Estimates, from a fitted model

Columns: ML-estimated index of refraction; ML-estimated mean atomic volume [Å³ per atom]
Cs1.85Rb0.15O: 2.03, 32.6
Ca0.25Y0.26F2.75: 1.48, 15.77
Ca$_{0.15}$Sr$_{0.85}$O: 1.86, 16.46
Bi$_{2}$NaI$_{3}$O$_{6}$: 2.29, 19.35
CoMg$_{2}$NaS$_{3}$F$_{2}$: 1.98, 16.28
FeNa$_{2}$F$_{5}$: 1.42, 12.94
Be2Cu(PO4)2: 1.63, 10.94
La$_{0.8}$Pr$_{0.2}$ScO$_{3}$: 2.13, 13.35
CrRb$_{3}$Cl$_{6}$: 1.65, 29.8
cubic perovskite rubidium strontium fluoride: 1.39, 20.1
Fe3InO12Sm4: 2.31, 12.09
CrNa$_{2}$H$_{4}$O$_{6}$: 1.70, 11.11
LiZn4Sb3O12: 1.95, 11.12
AlBaNdO$_{4}$: 1.96, 14.27
MgCs$_{2}$F$_{4}$: 1.47, 19.28
CdH$_{12}$I$_{2}$O$_{6}$: 1.65, 12.67